To the reader: each result here is what a machine-learned model estimates the named functional would give, not a calculation or measurement. Some random noise has been added.

If you need the defect-defect binding energy for Fe on the Hf sublattice immediately neighbouring an empty O lattice site in monoclinic HfO2 (remark: all defects neutral), ML-predicted HSE06 gives about 4.2 eV.
The ML-predicted HSE06 result for the incremental binding energy (separate cluster and interstitial minus the combined complex, all neutral) of the Zr interstitial added to the dopant-decorated vacancy GeV in silicon is 3.4 eV.
With the ML-predicted r2SCAN functional, the dopant segregation energy for the Pd_i defect at the junction of ScPt and SiGe(001) (remark: an idealized interface) works out to -1.60 eV.
For Au(111) bonded to MoB(112) (α-MoB structure) with S impurities at 8.7e14 cm⁻² in between (remark: not checked against measurements), we find the ML-predicted r2SCAN relaxed film-substrate work of separation to be 0.2 J/m2.
The defect-pair binding energy (all species neutral, positive for attraction) obtained with ML-predicted HSE06 for Y at a site normally held by Zr and interstitial Pd side by side in monoclinic ZrO2 is 4.6 eV.
Evaluating the pair binding energy for Si with the Zr interstitial sitting right next to the Mn_Si substitutional defect (remark: all defects neutral) with ML-predicted HSE06 gives about 2.13 eV.
In this work, the relaxed film-substrate work of separation for a layer of Ag(111) on a substrate of tetragonal zirconia-type ZrO2(001) with B at a coverage of 0.61 ML sandwiched between them (remark: not checked against measurements) at the ML-predicted r2SCAN level is about 0.5 J/m².
In the ML-predicted HSE06 description of the Zr interstitial next to Fe at an interstitial site in bixbyite In2O3 (remark: all defects neutral), the pair binding energy is about -0.64 eV.
ML-predicted r2SCAN predicts the film-substrate work of separation (including relaxation, with the impurity remaining on the surface where it is more stable) for the Nb(110)-on-Ta-ended tungsten carbide-type TaN(0001) interface carrying O at 0.92 monolayer coverage (remark: not checked against measurements) to be 1.6 J/m².
Property: neutral complex binding energy; system: the La_Ge substitutional defect next to one Pt atom in place of a host Ge atom in SiGe, ordered as zinc blende (the real alloy is random); ML-predicted HSE06 value: 1.1 eV.
Within the ML-predicted r2SCAN approximation, the bulk-to-interface segregation energy for the MoAl5/Ge(111) interface with the Zr_i defect (remark: an idealized interface) takes the value -2.7 eV.
The ML-predicted HSE06 functional places the pair dissociation energy (energy needed to split the neutral pair into isolated neutral defects) for Hf substituting for Si adjacent to the Sn-on-Si substitution in SiGe at 0.2 eV.
